Ag3Sc3ZrTe8 (R-3m) / ML-r2SCAN + spin-orbit coupling / magnitude of the conduction-band spin splitting 0.0 meV
C6H10P4O6 (C2/c) / ML-r2SCAN+rVV10 shifted to the HSE06 gap / index of refraction at 589 nm 1.68
Ca2V4Te3O18 (C2/c) / ML-r2SCAN shifted to the HSE06 gap / long-wavelength birefringence 0.142
Mg2Pd5Si3 (Cmc2_1) / ML-DFT (r2SCAN) / absorptive part of the interband relative permittivity at 0.75 eV 59
Ca4MgIn5 (P4/mmm) / ML-DFT (r2SCAN) / ρλ product along the best axis 13.1 ×10⁻¹⁶ Ω m²
BaHg2CdF8 (I-4m2) / ML-r2SCAN shifted to the HSE06 gap / direct absorption coefficient at 589 nm 0.0 per μm
La2ScP3 (P-3m1) / ML-DFT (r2SCAN) / real relative permittivity (n² − k²) at 633 nm 8.3
La3Y9Sn2Bi3Sb (Cmcm) / ML-r2SCAN+rVV10 / universal anisotropy index (5G_V/G_R + K_V/K_R − 6) 0.33
CaZnSn2As4 (I-4) / ML-DFT (r2SCAN) / r2SCAN E_g w/o SOC 0.56 eV
GdMo2O6 (P2_1) / ML-r2SCAN+U / hole DOS effective mass 7.9 m_0
C9H7NO4Cu (Pm) / ML-r2SCAN+rVV10 / ω_max 3434 cm^-1
BaCo(SeO4)2 (R-3) / ML-r2SCAN+U / ω_max 915 cm^-1